Estimates for ideal, clean interfaces

chalcopyrite magnesium germanium arsenide (100) on cubic SnF3(111)
functional: ML-predicted r²SCAN+rVV10
work of separation W_sep: 1.03 J/m2

rhombohedral RbDyO2(10-14) on orthorhombic Y3TaO7(100)
functional: ML-predicted r²SCAN+rVV10
work of separation W_sep: 1.32 J/m2

cubic TiRu(111) on cubic niobium carbide (100)
functional: ML-predicted r²SCAN+rVV10
work of separation W_sep: 3.39 J/m2

tetragonal BaZrN2(001) on cubic lead telluride (100)
functional: ML-predicted r²SCAN+rVV10
work of separation W_sep: 0.58 J/m2

rhombohedral titanium(III) oxide (01-12) on tetragonal tungsten trioxide (001)
functional: ML-predicted r²SCAN+rVV10
remark: this method failed a lab check: work of separation
work of separation W_sep: 1.66 J/m2

bcc potassium(111) on hexagonal AuSn(10-11)
functional: ML-predicted r²SCAN+rVV10
work of separation W_sep: 1.23 J/m2

Fm-3m Pb(100) on R-3c IrF3(10-14)
functional: ML-predicted r²SCAN+rVV10
remark: this method failed a lab check: work of separation
work of separation W_sep: 2.44 J/m2

hexagonal dihafnium sulfide (0001) on rhombohedral nickel subsulfide (21-31)
functional: ML-predicted r²SCAN+rVV10
work of separation W_sep: 3.74 J/m2

cubic iron(110) on tetragonal copper dialuminide (211)
functional: ML-predicted r²SCAN+rVV10
work of separation W_sep: 4.1 J/m2

orthorhombic Y3Ge5(010) on tetragonal Ti5Te4(110)
functional: ML-predicted r²SCAN+rVV10
work of separation W_sep: 0.93 J/m2

calcium(001) deposited on yttrium monosilicide (010) (CrB type)
functional: ML-predicted r²SCAN+rVV10
remark: this method has passed no lab check, and failed one on pairs that react
work of separation W_sep: 1.2 J/m2

hexagonal copper(II) sulfide (0001) on hexagonal zinc sulfide (10-10)
functional: ML-predicted r²SCAN+rVV10
remark: this method failed a lab check: work of separation
work of separation W_sep: 1.07 J/m2

P6/mmm NbB2(10-11) on C2/m BaBiO3(10-1)
functional: ML-predicted r²SCAN+rVV10
remark: this method failed a lab check: work of separation
work of separation W_sep: 2.75 J/m2

R3m GeTe(11-20) on Cmc21 Gd3GaO6(110)
functional: ML-predicted r²SCAN+rVV10
work of separation W_sep: 0.47 J/m2

hexagonal Nb3Se4(10-10) on cubic ScPd3(110)
functional: ML-predicted r²SCAN+rVV10
work of separation W_sep: 1.91 J/m2

titanium nitride (001) deposited on sodium tantalate (120) (orthorhombic perovskite type)
functional: ML-predicted r²SCAN+rVV10
remark: this method failed a lab check: a work of adhesion's change between two substrates
work of separation W_sep: 0.86 J/m2